Surrogate-model predictions (not simulated directly):

crystal, theory, remark, valence band step from KNbO3 to Ba0.5Pb0.5HfO3 [eV]
Pb0.5Ba0.5HfO3–KNbO3 heterointerface grown on NdScO3(001), an ML model of a dielectric-dependent hybrid + spin-orbit coupling, this method failed a lab check, 0.50